{"compound": "Ca3Cu2Zn2As4", "space_group": "P-3m1, #164", "system": "Mn substituting for Zn (MnZn), in the growth limit that most favours this defect", "method": "ML-r2SCAN with HSE06 band edges", "remark": "further charges may be stable", "ΔH_f (E_F = E_VBM + E_g/2) [eV]": -0.20}
{"compound": "CdZnGe2P4", "space_group": "I-4, #82", "system": "Tl substituting for Ge (TlGe)", "method": "an ML model of the study of a defect (r2SCAN, against HSE06's band edges)", "remark": "further charges may be stable", "defect formation energy at mid-gap under the most favorable growth conditions [eV]": 0.70}
{"compound": "AlRhSe3", "space_group": "Pnma", "system": "F on Se's site", "method": "an ML model of the study of a defect (r2SCAN, against HSE06's band edges)", "remark": "further charges may be stable", "defect formation energy at mid-gap under the most favorable growth conditions [eV]": 1.99}
{"compound": "CdTe", "space_group": "P63mc, #186", "system": "Cu substituting for Cd (CuCd)", "method": "an ML model of the study of a defect (r2SCAN+rVV10, against HSE06's band edges, with one trapped carrier's self-interaction removed)", "remark": "further charges may be stable", "defect formation energy at mid-gap under the most favorable growth conditions [eV]": 0.29}
{"compound": "ordered Mg0.5Zn0.5S", "space_group": "P-4m2, #115", "system": "Y substituting for Zn (YZn), in the growth limit that most favours this defect", "method": "ML-r2SCAN with HSE06 band edges", "remark": "further charges may be stable", "ΔH_f (E_F = E_VBM + E_g/2) [eV]": 0.78}
{"compound": "ordered W0.5Mo0.5S2", "space_group": "P-6m2, #187", "system": "S monovacancy (VS), in the growth limit that most favours this defect", "method": "ML-r2SCAN+rVV10 with HSE06 band edges", "remark": "further charges may be stable", "ΔH_f (E_F = E_VBM + E_g/2) [eV]": 1.79}
{"compound": "Be3(PO4)2", "space_group": "C2/c, #15", "system": "Na substituting for Be (NaBe)", "method": "an ML model of the study of a defect (r2SCAN, against HSE06's band edges, with one trapped carrier's self-interaction removed)", "remark": "further charges may be stable", "defect formation energy at mid-gap under the most favorable growth conditions [eV]": -0.01}
{"compound": "ScVO4", "space_group": "I41/a, #88", "system": "F substituting for O (F_O), in the growth limit that most favours this defect", "method": "ML-r2SCAN with HSE06 band edges", "remark": "further charges may be stable", "ΔH_f (E_F = E_VBM + E_g/2) [eV]": -0.03}
{"compound": "BaYAgTe3", "space_group": "Cmcm", "system": "Ca on Y's site, in the growth that favours it most", "method": "ML-r2SCAN+rVV10 with HSE06 band edges", "remark": "further charges may be stable", "ΔH_f (E_F = E_VBM + E_g/2) [eV]": -0.09}
{"compound": "Bi2Te3", "space_group": "R-3m, #166", "system": "Mg substituting for Bi (MgBi), in the growth limit that most favours this defect", "method": "ML-r2SCAN+rVV10 with HSE06 band edges", "remark": "further charges may be stable", "ΔH_f (E_F = E_VBM + E_g/2) [eV]": 0.14}
{"compound": "Bi2O3", "space_group": "P21/c, #14", "system": "Sn substituting for Bi (SnBi), in the growth limit that most favours this defect", "method": "ML-r2SCAN with HSE06 band edges", "remark": "further charges may be stable", "ΔH_f (E_F = E_VBM + E_g/2) [eV]": 1.34}
{"compound": "Rb3OI", "space_group": "Pm-3m, #221", "system": "Rb monovacancy (VRb), in the growth limit that most favours this defect", "method": "ML-r2SCAN+rVV10 with HSE06 band edges", "remark": "further charges may be stable", "ΔH_f (E_F = E_VBM + E_g/2) [eV]": 0.74}